Machine-learning estimates, not calculations

Calculations on I4/m Ti4O5(100) on P63/mmc InGaO3(10-10) with estimated r2SCAN+rVV10 (remark: this method failed a lab check: work of separation) yield a work of separation of 2.28 J/m².

Calculations on CuZn(110) on Si2N2O(110) (sinoite structure) with estimated r2SCAN+rVV10 (remark: this method failed its lab check) yield a work of separation of 1.66 J/m².

Calculations on Pnma PtGe(001) on P63/m Si3N4(10-10) with estimated r2SCAN+rVV10 (remark: this method failed a lab check: work of separation) yield a work of separation of 2.12 J/m².

Calculations on the δ-Ni2Si (001)/orthorhombic FeP2 (001) interface with estimated r2SCAN+rVV10 (remark: this method failed a lab check: work of separation) yield a work of separation of 3.64 J/m².

With estimated r2SCAN+rVV10, we obtain for the hexagonal Nd2O3 (01-11)/triclinic CaGe2O5 (100) interface a work of separation of 1.4 J/m².

With estimated r2SCAN+rVV10, we obtain for the cubic PbS (110)/tetragonal LaCuOSe (100) interface a work of separation of 0.72 J/m².

With estimated r2SCAN+rVV10, we obtain for the cubic HfW2 (111)/tetragonal Pt3Ge (101) interface a work of separation of 5.66 J/m².

Calculations on the tetragonal TiAl (110)/cubic CoCr2O4 (100) interface with estimated r2SCAN+rVV10 (remark: this method failed a lab check: work of separation) yield a work of separation of 3.61 J/m².

With estimated r2SCAN+rVV10, we obtain for Pa-3 PtP2(100) on I41/a BaWO4(001) a work of separation of 0.84 J/m².

With estimated r2SCAN+rVV10, we obtain for the tetragonal NbP (101)/hexagonal BaAgP (11-20) interface (remark: this method failed a lab check: work of separation) a work of separation of 1.74 J/m².

With estimated r2SCAN+rVV10, we obtain for the hexagonal Ru (0001)/fluorite-type NiSi2 (111) interface a work of separation of 4.17 J/m².

With estimated r2SCAN+rVV10, we obtain for the orthorhombic ScSi (001)/tetragonal TaAs (001) interface a work of separation of 3.36 J/m².

Calculations on Na (110) deposited on CuAl2-structured Mo2B (101) with estimated r2SCAN+rVV10 (remark: this method has passed no lab check, and failed one on pairs that react) yield a work of separation of 1.46 J/m².

With estimated r2SCAN+rVV10, we obtain for the hexagonal PdTe (10-10)/hexagonal LaGa2 (10-12) interface a work of separation of 2.12 J/m².

With estimated r2SCAN+rVV10, we obtain for the cubic YSe (100)/hexagonal Mg (10-10) interface a work of separation of 0.82 J/m².

With estimated r2SCAN+rVV10, we obtain for CoAl (110) deposited on FeSi-structured RhSi (110) (remark: this method has passed no lab check, and failed one on pairs that react) a work of separation of 3.34 J/m².

Calculations on the hexagonal LaCu2 (10-11)/β-WP2 (010) interface with estimated r2SCAN+rVV10 yield a work of separation of 2.24 J/m².

Calculations on the rhombohedral KDyS2 (10-14)/orthorhombic Si2N2O (100) interface with estimated r2SCAN+rVV10 yield a work of separation of 1.43 J/m².

With estimated r2SCAN+rVV10, we obtain for the rhombohedral Ba2PCl (0001)/cubic GaP (111)B interface a work of separation of 0.39 J/m².

With estimated r2SCAN+rVV10, we obtain for the cubic Cu3Au (111)/tetragonal BaTe3 (100) interface (remark: this method failed a lab check: work of separation) a work of separation of 1.31 J/m².

Calculations on the trigonal TiTe2 (0001)/B2 TiRe (110) interface with estimated r2SCAN+rVV10 yield a work of separation of 2 J/m².

With estimated r2SCAN+rVV10, we obtain for the orthorhombic Pt2Ge3 (100)/cubic K2PtCl6 (111) interface (remark: this method failed a lab check: work of separation) a work of separation of 0.84 J/m².

Calculations on Pm-3m YbPd(111) on Fd-3m Ge(111) with estimated r2SCAN+rVV10 (remark: this method failed a lab check: work of separation) yield a work of separation of 2.47 J/m².

With estimated r2SCAN+rVV10, we obtain for the α-ZnAl2S4 (111)/rhombohedral Bi2Te2S (0001) interface a work of separation of 0.52 J/m².